Estimates, from a fitted model

# ML-estimated Debye temperature [K]; ML-estimated heat conductivity [W/mK]; ML-estimated formation enthalpy [eV per atom]
Ge6Al2Be3O18: 600, 7.6, -2.46
orthorhombic ScNaGa (Pnma): 310, 4.35, -0.35
cubic CuRh2Se3.8Te0.2 (Fd-3m): 200, 2.01, -0.44
MgH2S0.3Te0.7O5: 460, 2.23, -1.71
tetragonal Mo5Si0.65B2.35 (I4/mcm): 530, 24.8, -0.40
orthorhombic CeAl10Os2 (Cmcm): 390, 3.64, -0.45
CdBi: 120, 10.2, 0.01
Lu2Te0.75S2.25: 230, 2.20, -2.07
SrGeN: 330, 14.7, -0.69
tetragonal Ga2AgAsTe2 (I-4m2): 220, 1.64, -0.33
CrAs0.59Sb0.41: 350, 8.6, -0.18
rhombohedral NaSn2P2 (R-3m): 250, 6.1, -0.31
BaCu1.8Ag0.2SnS4: 270, 0.85, -0.95
CaPd2Sb2: 200, 29.7, -0.76
Ag5P6Pd: 240, 1.02, -0.12
ErBPt: 260, 15.6, -0.92